formula & space group & case & method & remark & result \\
\hline
melt-quenched amorphous Nb–Si–N (3 at.% Nb, 49 at.% Si and 48 at.% N, density 2.811 g/cm³) & - & - & ML-r2SCAN+rVV10 & a learned potential made the glass & modulus of elasticity 221 GPa \\
Ag(111) [Fm-3m] contact on Mg3NF3(100) [Pm-3m] & - & - & ML-r2SCAN+rVV10 with HSE06 band edges & this method failed a lab check & Schottky barrier height for electrons 2.65 eV \\
ruthenium metal & P63/mmc & dilute Ag solute & ML-DFT-r2SCAN & - & solution enthalpy referenced to the pure solute element 2.03 eV \\
BaMn2Sn2 & P-1 & - & ML-DFT-PBEsol & - & room-temperature resistivity 142 μΩ-cm \\
AuGeNbO5 & Cm & - & ML-DFT-r2SCAN & - & enthalpy of formation -1.81 eV/atom \\
NdAlGeO5 & Pbam & - & ML-DFT-r2SCAN & - & bulk modulus K 191 GPa \\
MoFe on amorphous HfO2 & - & - & ML-DFT-r2SCAN & a learned potential made the glass; this method failed a lab check & EWF 3.96 eV \\
strontium monoaluminate & P21/m & O vacancy diffusion, ion charge: -2, path: the easiest & ML-r2SCAN on a learned potential's paths & - & migration barrier 1.00 eV \\
Ni2In on top of AlGaN2(0001) & - & - & ML-r2SCAN with HSE06 band edges & this method failed a lab check & Schottky barrier height for electrons 1.49 eV \\
gold & - & dilute Si solute & ML-DFT-r2SCAN & - & solution enthalpy referenced to the pure solute element 0.98 eV \\
1L ZrSe3 on a Pd(111) electrode & - & - & ML-r2SCAN+rVV10 & - & unrelaxed work of separation W_sep 1.84 J m⁻² \\
NaSr3RhO6 & R-3c & - & ML-DFT-r2SCAN & - & estimated bandgap 0.09 eV \\
Be15Zn2HgTe18 & P3m1 & (01-11) surface & ML-r2SCAN+rVV10 & - & valence band maximum below the vacuum level 5.37 eV \\
(10-10)-oriented sodium niobium oxide surface & R-3c & from the bulk band edges & ML-DFT-r2SCAN & - & valence band maximum below the vacuum level 6.43 eV \\
R-3m Bi2Se3(0001) on Fm-3m Co2FeAl(100) & - & - & ML-r2SCAN+rVV10 & this method failed a lab check & work of interfacial separation 2.21 J m⁻² \\
interface between Tl(0001) and Sr-ended orthorhombic perovskite-type SrHfO3(101) & - & - & ML-r2SCAN+rVV10 with HSE06 band edges & - & Schottky barrier height for electrons 2.74 eV \\
Cs3AsTe3 & R3m & As and Te on each other's sites, charge: 0 & ML-DFT-r2SCAN & - & close anti-site pair energy 0.99 eV \\
melt-quenched amorphous Mo–H (51 at.% Mo and 49 at.% H, density 1.526 g/cm³) & - & - & ML-r2SCAN+rVV10 & a learned potential made the glass & energy of formation from the elements 0.23 eV/atom \\
Ba2CaWO6(112) [I4/m] with a LiI(100) [Fm-3m] overlayer & - & - & ML-r2SCAN+rVV10 with HSE06 band edges & - & VBO (LiI relative to Ba2CaWO6) 1.44 eV \\
Cs2Mg2H2I3F & P4/mmm & - & ML-r2SCAN+rVV10 & - & bulk modulus K 22.3 GPa \\
InAlSnO5 & P-1 & - & ML-r2SCAN+rVV10 & - & valence-band hole effective mass 3.7 m₀ \\
Hf3MnIr2 & C2/m & - & ML-DFT-r2SCAN & - & modulus of elasticity in shear 73 GPa \\
AgHgAsO4 & I-4 & - & ML-DFT-r2SCAN & - & high-frequency dielectric constant ε∞ 4.40 \\
KRbSnO2 & P-1 & - & ML-r2SCAN+U, with HSE06's ε∞ & - & static dielectric constant ε0 8.4 \\